crystal & functional & minimum atom–atom distance between film and substrate [angstrom] \\
\hline
Fm-3m Pd(111) on Pm-3m ScF3(110) & ML-r²SCAN+rVV10 & 2.20 \\